Machine-learning estimates, not calculations

ML-predicted r²SCAN+rVV10 predicts that Pnma Nb₂C (100) on Fm3̄m TiN (100) has a W_sep of 2.91 J/m^2. ML-predicted r²SCAN+rVV10 gives P3̄m1 Co₂AlSi₂ (011̄1) on P6₃/mmc K₃As (0001) (remark: this method failed a lab check: work of separation) a W_sep of 0.75 J/m^2.